A fitted model's guesses (not simulated directly).

[ML-DFT (r2SCAN)] HfRhSb in F-43m: formation energy = -1.1 eV per atom
[ML-DFT (r2SCAN)] calcium beryllium zinc silicide Ca2Be3ZnSi4 in P-4m2: formation energy = -0.3 eV per atom
[ML-DFT (r2SCAN)] Zr-Ga-Mn compound Zr3GaMn8 in P3m1: formation energy = -0.1 eV per atom
[ML-DFT (r2SCAN)] CaY2Zr5Al3Ga3 in R-3m: formation energy = -0.5 eV per atom
[ML-DFT (r2SCAN)] Sc12Fe2Ni6RhAu3 in P4mm: formation energy = -0.5 eV per atom
[ML-DFT (r2SCAN)] LaRuAl11 in C2/m: formation energy = -0.3 eV per atom
[ML-hybrid DFT (HSE06)] magnesium nickel cobalt oxide MgNi2CoO6 in R3: formation energy = -1.3 eV per atom
[ML-DFT (r2SCAN)] thulium chromium telluride Tm10Cr3Te3 in P-62m: formation energy = -0.5 eV per atom
[ML-rev-vdW-DF2] TiTe4Pd4Se3 in C2/m: formation energy = -0.4 eV per atom
[ML-DFT (r2SCAN)] lanthanum bismuth vanadium oxide La2BiV3O12 in I41md: formation energy = -2.8 eV per atom
[ML-DFT (r2SCAN)] GaSiSb2Pd2Pt8 in P4mm: formation energy = -0.5 eV per atom
[ML-r2SCAN+rVV10] SnTePd2As2 in Pnnm: formation energy = -0.3 eV per atom
[ML-hybrid DFT (HSE06)] IrTaW3O12 in P-1: formation energy = -2.0 eV per atom
[ML-DFT (r2SCAN)] manganese ruthenium silicide MnRu3Si2 in P4/mmm: formation energy = -0.5 eV per atom
[ML-DFT (r2SCAN)] SFe4Ru2Sn5 in P2/m: formation energy = -0.1 eV per atom
[ML-DFT (PBEsol)] Sc-Mg-V-Ru compound Sc4MgVRu4 in P4/m: formation energy = -0.4 eV per atom
[ML-DFT (PBEsol)] Sc7HfS4N4 in P4/mmm: formation energy = -2.0 eV per atom
[ML-DFT (r2SCAN)] Ag3AsO4 in C2/c: formation energy = -0.8 eV per atom
[ML-DFT (r2SCAN)] HfMnFe2Cu2 in P4/mmm: formation energy = 0.0 eV per atom
[ML-DFT (r2SCAN)] palladium rhodium telluride PdRh2Te4 in Fd-3m: formation energy = -0.4 eV per atom
[ML-r2SCAN+U] actinium molybdenum oxide Ac2MoO6 in P4/mmm: formation energy = -3.1 eV per atom
[ML-optB86b-vdW] HgNaO in Cmce: formation energy = -0.9 eV per atom
[ML-r2SCAN+U] PtTiO4 in Cmmm: formation energy = -2.0 eV per atom
[ML-DFT (r2SCAN)] sodium silver platinum oxide Na2AgPtO4 in P2/m: formation energy = -1.0 eV per atom
[ML-DFT (r2SCAN)] HfMg2ZrTi2In3Au3 in P3m1: formation energy = -0.4 eV per atom
[ML-r2SCAN+U] Bi12CoO20 in I23: formation energy = -1.3 eV per atom
[ML-DFT (r2SCAN)] Ru3B in P-3m1: formation energy = 0.0 eV per atom
[ML-DFT (r2SCAN)] Y-Ir-Au compound YIrAu5 in P4/mmm: formation energy = -0.3 eV per atom
[ML-DFT (r2SCAN)] Zr-Al-In-Fe compound Zr4Al2In5Fe in R3m: formation energy = -0.3 eV per atom
[ML-DFT (r2SCAN)] Ba7Li14Mg30ZnAu9 in R3m: formation energy = -0.3 eV per atom
[ML-DFT (r2SCAN)] Sn-Mo-W compound Sn2Mo4W5 in I4/m: formation energy = 0.1 eV per atom
[ML-r2SCAN+rVV10] calcium magnesium selenide CaMgSe2 in Pmn21: formation energy = -1.8 eV per atom